Approximate values: calculated results with some random noise added.

The approximate r2SCAN (VASP, unrelaxed, k points: 2) prediction for the E<sub>seg</sub> (bulk → site) of a-Ti<sub>0.50</sub>Si<sub>0.50</sub>/Si (contact sample 11, dopant: As_Si, plane 5, site 1, NN: 4 Si) is -0.2 eV.
With approximate r²SCAN, the charge-state transition level (-1/0) referenced to the VBM for aluminum-site lithium (Li<sub>Al</sub>) in corundum (Al<sub>2</sub>O<sub>3</sub>) is 0.53 eV.
Based on approximate r2SCAN+rVV10 with HSE06 band edges, the conduction band offset (CoF<sub>2</sub> relative to LiO) for P4<sub>2</sub>/mnm CoF<sub>2</sub>(100) deposited on P6<sub>3</sub>/mmc LiO(10-12) is estimated at about 0.97 eV.
The approximate r2SCAN (VASP, on a learned potential's structure, cutoff ev: 450, mesh ang: 32) grain boundary segregation energy per defect for a Σ5 twist (100) grain boundary in Cu with S in hole 3 and C for its roomy atom and its tight atom taken out is -0.5 eV.
When Be dissolved in Ni at 500 K is treated with approximate r²SCAN, the free energy change per solute atom on segregation from the bulk to grain boundaries is about -0.24 eV.
